Surrogate-model predictions

At the estimated hybrid DFT (HSE06) level, an O interstitial neighboring a substitutional As impurity in cubic C (space group Fd-3m) shows a binding energy (positive if they attract) (As_C(+1) + O_i(0) → As_C–O_i(+1)) of -0.16 eV.
According to ML-hybrid DFT (HSE06), a Ni interstitial neighboring Cu at the Zn position in B4 ZnO has a binding energy (positive if they attract) (Cu_Zn(0) + Ni_i(+2) → Cu_Zn–Ni_i(+2)) of 0.38 eV.
According to ML-predicted hybrid DFT (HSE06), Sc on Si's site next to interstitial Ni in 4H-SiC (space group P63mc) has a binding energy (positive if they attract) (Sc_Si(-1) + Ni_i(0) → Sc_Si–Ni_i(-1)) of 0.49 eV.
According to estimated hybrid DFT (HSE06), Sr on Zr's site next to interstitial Li in monoclinic ZrO2 (space group P21/c) has a binding energy (positive if they attract) (Sr_Zr(-2) + Li_i(+1) → Sr_Zr–Li_i(-1)) of 0.59 eV.
According to surrogate hybrid DFT (HSE06), a Cr interstitial neighboring Cl at the As position in zinc-blende AlAs has a binding energy (positive if they attract) (Cl_As(+2) + Cr_i(+1) → Cl_As–Cr_i(+3)) of -0.56 eV.
At the ML-estimated hybrid DFT (HSE06) level, a vacant Hf site neighboring Fe at the Hf position in monoclinic HfO2 shows a binding energy (positive if they attract) (Fe_Hf(-1) + v_Hf(-1) → Fe_Hf–v_Hf(-2)) of 0.29 eV.
At the ML-hybrid DFT (HSE06) level, Se at the S position neighboring Ge at the Mo position in 2H-MoS2 (space group P63/mmc) shows a binding energy (positive if they attract) (between neutral defects) of -0.05 eV.
According to ML-predicted hybrid DFT (HSE06), Sb at the Ti position neighboring F at the O position in anatase TiO2 has a binding energy (positive if they attract) (F_O(+1) + Sb_Ti(+1) + 2 e⁻ → F_O–Sb_Ti(0)) of -0.09 eV.
According to ML-hybrid DFT (HSE06), a F interstitial neighboring a substitutional Ag impurity in diamond-cubic Ge (space group Fd-3m) has a binding energy (positive if they attract) (Ag_Ge(-1) + F_i(+1) → Ag_Ge–F_i(0)) of 0.81 eV.
At the estimated hybrid DFT (HSE06) level, Ta on Al's site next to Y on Al's site in alpha-Al2O3 (space group R-3c) shows a binding energy (positive if they attract) (Ta_Al(-2) + Y_Al(0) → Ta_Al–Y_Al(-2)) of 0.83 eV.
At the estimated hybrid DFT (HSE06) level, Si at the N position neighboring Li at the Ga position in hexagonal GaN shows a binding energy (positive if they attract) (Li_Ga(0) + Si_N(+5) → Li_Ga–Si_N(+5)) of 6.78 eV.
According to ML-predicted hybrid DFT (HSE06), B on In's site next to Ba on In's site in CuAu-I ordered InGaAs2 (space group P-4m2) (an ordered alloy) has a binding energy (positive if they attract) (between neutral defects) of 0.55 eV.
According to surrogate hybrid DFT (HSE06), F at the O position neighboring As at the N position in sinoite (Si2N2O) has a binding energy (positive if they attract) (Fermi level at the valence band's top) of -0.47 eV.
At the surrogate hybrid DFT (HSE06) level, a Cl interstitial neighboring a Cl interstitial in hexagonal La2O3 (space group P-3m1) shows a binding energy (positive if they attract) (between neutral defects) of 0.84 eV.
According to surrogate hybrid DFT (HSE06), a vacant Ga site neighboring C at the O position in monoclinic Ga2O3 has a binding energy (positive if they attract) (C_O(+2) + v_Ga(-3) → C_O–v_Ga(-1)) of 3.88 eV.
At the estimated hybrid DFT (HSE06) level, a Cr interstitial neighboring S at the Se position in zinc-blende ZnSe (space group F-43m) shows a binding energy (positive if they attract) (between neutral defects) of 0.21 eV.
According to estimated hybrid DFT (HSE06), Be on Si's site next to C on N's site in beta-Si3N4 (space group P63/m) has a binding energy (positive if they attract) (Be_Si(0) + C_N(+1) → Be_Si–C_N(+1)) of 2.33 eV.
At the ML-hybrid DFT (HSE06) level, As on Ga's site next to a vacancy of As in zinc-blende GaAs (space group F-43m) shows a binding energy (positive if they attract) (between neutral defects) of 1.72 eV.
At the estimated hybrid DFT (HSE06) level, a Co interstitial neighboring Cu at the Zr position in monoclinic HfZrO4 (space group Pc) (ordered alloy phase) shows a binding energy (positive if they attract) (Cu_Zr(-2) + Co_i(+1) → Cu_Zr–Co_i(-1)) of 1.78 eV.
According to estimated hybrid DFT (HSE06), Y at the Sn position neighboring N at the O position in rutile SnO2 (space group P42/mnm) has a binding energy (positive if they attract) (N_O(+2) + Y_Sn(-1) → N_O–Y_Sn(+1)) of 1.39 eV.
According to ML-hybrid DFT (HSE06), interstitial Cl next to interstitial Cu in diamond cubic Si (space group Fd-3m) has a binding energy (positive if they attract) (Cl_i(+1) + Cu_i(+1) → Cl_i–Cu_i(+2)) of -0.06 eV.
According to ML-hybrid DFT (HSE06), a Ni interstitial neighboring P at the Mg position in cubic MgO (space group Fm-3m) has a binding energy (positive if they attract) (P_Mg(+3) + Ni_i(+1) → P_Mg–Ni_i(+4)) of -0.71 eV.
At the ML-hybrid DFT (HSE06) level, the O self-interstitial neighboring Sc at the In position in bixbyite In2O3 shows a binding energy (positive if they attract) (Sc_In(0) + O_i(+2) → Sc_In–O_i(+2)) of 0.57 eV.
At the surrogate hybrid DFT (HSE06) level, a vacant O site neighboring Zn at the Si position in low quartz (SiO2) shows a binding energy (positive if they attract) (Zn_Si(-1) + v_O(0) → Zn_Si–v_O(-1)) of 3.25 eV.
According to surrogate hybrid DFT (HSE06), a Cr interstitial neighboring Cl at the Se position in 2H-WSe2 has a binding energy (positive if they attract) (Cl_Se(0) + Cr_i(0) → Cl_Se–Cr_i(0)) of 0.74 eV.
According to ML-predicted hybrid DFT (HSE06), Ti at the Al position neighboring Mn at the Al position in wurtzite AlN (space group P63mc) has a binding energy (positive if they attract) (Mn_Al(-1) + Ti_Al(+1) → Mn_Al–Ti_Al(0)) of 0.77 eV.
According to surrogate hybrid DFT (HSE06), a Be interstitial neighboring S at the O position in alpha-quartz GeO2 has a binding energy (positive if they attract) (between neutral defects) of 0.46 eV.
According to estimated hybrid DFT (HSE06), Na at the Ca position neighboring As at the Ca position in alpha-CaF2 has a binding energy (positive if they attract) (As_Ca(-1) + Na_Ca(-1) → As_Ca–Na_Ca(-2)) of -0.19 eV.
According to surrogate hybrid DFT (HSE06), La at the In position neighboring Al at the Ga position in monoclinic InGaZnO4 (space group P2/m) (ordered alloy phase) has a binding energy (positive if they attract) (between neutral defects) of 0.03 eV.
At the surrogate hybrid DFT (HSE06) level, a Mn interstitial neighboring Si at the Ti position in tetragonal SrTiO3 (space group I4/mcm) shows a binding energy (positive if they attract) (Si_Ti(0) + Mn_i(+4) → Si_Ti–Mn_i(+4)) of 0.49 eV.
At the ML-estimated hybrid DFT (HSE06) level, a vacant Ce site neighboring Al at the Ce position in cubic CeO2 shows a binding energy (positive if they attract) (Fermi level at mid-gap) of 0.46 eV.
At the estimated hybrid DFT (HSE06) level, As on Ge's site next to Mg on Ge's site in zinc-blende SiGe (space group F-43m) (an ordered alloy) shows a binding energy (positive if they attract) (As_Ge(+1) + Mg_Ge(0) → As_Ge–Mg_Ge(+1)) of 0.33 eV.